Output of a DFT surrogate for materials that may not exist (not calculations).

La$_4$Si$_4$O$_{13}$ (P$\bar{1}$); ML-DFT-r2SCAN; high-frequency dielectric constant ε$_∞$ 3.49
La$_2$Sb$_4$Te$_3$O$_6$ (R3m); ML-DFT-r2SCAN; r2SCAN high-frequency relative permittivity 11.4
MnV2O6 (C2/m); ML-r2SCAN+U and HSE06; high-frequency dielectric constant ε$_∞$ 5.44
CoSn2O5 (Cmcm); ML-DFT-HSE06; high-frequency dielectric constant ε$_∞$ 3.75